## Au3Ti on amorphous SiO2
ML-r²SCAN results
remark: a learned potential made the glass; this method failed a lab check
WF_eff: 4.3 eV

## amorphous Mg71P29 oxide
ML-r²SCAN with HSE06's shift results
remark: a learned potential made the glass; this method failed a lab check
estimated Tauc gap energy ET: 5.8 eV

## amorphous As67La33 oxide
ML-HSE06 results
remark: a learned potential made the glass
estimated band gap (tail states included): 4.8 eV

## AuScBi2 in P-3m1
ML-r²SCAN results
bulk modulus B0: 71 GPa

## non-crystalline Sr0.65Ta0.27Sc0.08O0.88N0.377
an ML model of a learned potential results
mass per unit volume: 5.1 g/cm3

## non-crystalline 68.1Ta2O5-31.9WO3 (mol%)
ML-r²SCAN+rVV10 results
remark: a learned potential made the glass
modulus of elasticity: 76 GPa

## junction between GaSb and In0.875Ga0.125As0.1875P0.8125 (substrate: In0.9375Ga0.0625As(110))
ML-HSE06 with spin–orbit coupling results
remark: this method failed a lab check
conduction-band edge of In0.875Ga0.125As0.1875P0.8125 above that of GaSb: -0.8 eV

## K2AcMnTePt4O12 in P-1
ML-r²SCAN results
average electron effective mass: 6 m₀